crystal, symmetry, method, result
sodium thallium tungsten oxide NaTlW2O8, P2/c, ML-hybrid DFT (HSE06), high-frequency dielectric constant 4.09
LaYCuPO2, P6_3mc, ML-DFT (r2SCAN), electronic dielectric permittivity εel (r2SCAN meta-GGA) 8.6
sodium silver aluminum telluride NaAgAl2Te4, I-42m, ML-DFT (r2SCAN), electronic dielectric permittivity εel (r2SCAN meta-GGA) 6.55
Rb2Mg2TeO6, C2/m, ML-DFT (r2SCAN), high-frequency dielectric constant 2.88
AlV2Cr2WO10, P4_2nm, ML-r2SCAN+U and HSE06, high-frequency dielectric constant 5.49
K2YScC4O12, Pmc21, ML-DFT (r2SCAN), high-frequency dielectric constant 2.63
lanthanum thorium telluride La2ThTe5, Pnma, ML-hybrid DFT (HSE06), high-frequency dielectric constant 10.1
Ca3HN3, R-3, ML-DFT (r2SCAN), electronic dielectric permittivity εel (r2SCAN meta-GGA) 5.19
PbNi(BO3)2, R-3, "ML-HSE06, on the structure from r2SCAN+U", high-frequency dielectric constant 4.06
CsB4O6, R-3, ML-hybrid DFT (HSE06), high-frequency dielectric constant 2.48
copper iron oxide CuFe2O4, I4_1/amd, ML-r2SCAN and HSE06, high-frequency dielectric constant 5.70
ScAlAs2O8, I4_1/amd, ML-hybrid DFT (HSE06), high-frequency dielectric constant 3.39
strontium hafnium sulfide SrHfS3, Pnma, ML-DFT (r2SCAN), electronic dielectric permittivity εel (r2SCAN meta-GGA) 7.21
La2CrSbO7, Imma, ML-hybrid DFT (HSE06), high-frequency dielectric constant 4.26
Al2GeS, Ccc2, ML-HSEsol, high-frequency dielectric constant 8.6
Na2NiCrF7, Imma, ML-r2SCAN+U and HSE06, high-frequency dielectric constant 2.14
sodium zinc cobalt fluoride Na2ZnCoF6, P2_1/c, ML-PBEsol+U, high-frequency dielectric constant 2.38
yttrium copper oxide Y3Cu3O8, Cmc2_1, ML-hybrid DFT (HSE06), high-frequency dielectric constant 5.65
ZnSi2AsP2, I2_12_12_1, ML-HSE06+D3, high-frequency dielectric constant 9.9
cesium copper hafnium selenide CsCuHfSe3, Pnma, ML-r2SCAN and r2SCAN+rVV10, high-frequency dielectric constant 7.04
Fe2VO3(AsO4), Pm, ML-hybrid DFT (HSE06), high-frequency dielectric constant 4.25
V5WSO15, P-1, ML-r2SCAN+U and HSE06, high-frequency dielectric constant 4.59
lanthanum yttrium telluride LaY3Te6, P2_1/m, ML-hybrid DFT (HSE06), high-frequency dielectric constant 8.6
CsNb2AlP2O12, P4/mmm, ML-DFT (r2SCAN), high-frequency dielectric constant 3.59